Surrogate-model predictions

Q: What does surrogate r2SCAN+rVV10 give for Fe(110)/GaN(11−20) (remark: this method failed its lab check)?
A: The W_sep is 2.65 J m-2.

Task: estimate the surrogate r2SCAN+rVV10 result for the MnIr(101)/hexagonal MoTe2(0001) interface (remark: this method failed a lab check: work of separation).
Answer: W_sep 1.19 J m-2

Q: What does surrogate r2SCAN+rVV10 give for the fcc Co(100)/Nb5Se4(110) interface?
A: The W_sep is 2.19 J m-2.

Q: What does surrogate r2SCAN+rVV10 give for P63/mmc Ru2B3(10-12) on P63/mmc Be(0001)?
A: The W_sep is 3.75 J m-2.

Task: estimate the surrogate r2SCAN+rVV10 result for the Li2Te(111)/BeTe(110) interface.
Answer: W_sep 0.27 J m-2

Q: What does surrogate r2SCAN+rVV10 give for the Ba2ZnN2(001)/Ca2Si(100) interface?
A: The W_sep is 1.23 J m-2.

Task: estimate the surrogate r2SCAN+rVV10 result for the Pt2Si(112)/PbBrF(001) interface (remark: this method failed a lab check: work of separation).
Answer: W_sep 0.39 J m-2

Q: What does surrogate r2SCAN+rVV10 give for the BaMg2P2(10-11)/AlInN2(110) [wurtzite (10-10)] interface?
A: The W_sep is 1.36 J m-2.

Q: What does surrogate r2SCAN+rVV10 give for the AuSn(0001)/CaCN2(01-12) interface (remark: this method failed a lab check: work of separation)?
A: The W_sep is 0.57 J m-2.

Q: What does surrogate r2SCAN+rVV10 give for the ScSi(001)/LaRh(010) interface?
A: The W_sep is 1.94 J m-2.

Task: estimate the surrogate r2SCAN+rVV10 result for the CaCN2(01-12)/RuSb2(110) interface.
Answer: W_sep 0.45 J m-2

Q: What does surrogate r2SCAN+rVV10 give for P63/mmc Cd(10-11) on Pm-3m BaNbO3(110)?
A: The W_sep is 0.93 J m-2.